Estimates, from a fitted model

For each compound: ML-estimated band gap [eV]; ML-estimated ΔH_f [eV per atom]
Ge1 Pb1 Se3 is 1.56 -0.41
Cs<sub>1.6</sub>K<sub>0.4</sub>ZnGe<sub>3</sub>Te<sub>8</sub> is 1.13 -0.47
Cs3 N1 O13 W3 is 3.28 -2.01
Ni<sub>0.9934</sub>V<sub>0.0018</sub>Mn<sub>0.0028</sub>S<sub>0.9519</sub>N<sub>0.0501</sub> (space group P4/nmm) is 0.51 -0.46
O1 Sb1 Se2 Y1 is 0.90 -1.73
Ag9 Cs5 In2 Sc6 Te19 is 0.99 -0.86
K<sub>0.1</sub>Na<sub>0.9</sub>Cd<sub>4</sub>P<sub>3</sub> is 1.08 -0.28
NaPrS2 (space group R-3m) is 3.36 -2.06
NiO0.87F0.13 is 3.78 -1.33
Ca<sub>2</sub>Si<sub>2.25</sub>Ti<sub>0.75</sub>O<sub>8</sub> is 4.83 -3.31
Rb<sub>19</sub>Hg<sub>7</sub>H<sub>19</sub>C<sub>4</sub>S<sub>19</sub>N<sub>4</sub> is 2.61 -0.62
WO<sub>2.8</sub>Ni<sub>0.2</sub> is 1.57 -2.05
SrLa2Si3O10 is 6.81 -3.52
Mn<sub>0.8</sub>Zn<sub>0.2</sub>CdTe<sub>2</sub> is 1.89 -0.50
Cu2CdGeS3.3Se0.7 is 1.88 -0.49
Ba1 Mn1 P2 Se8 is 2.14 -0.70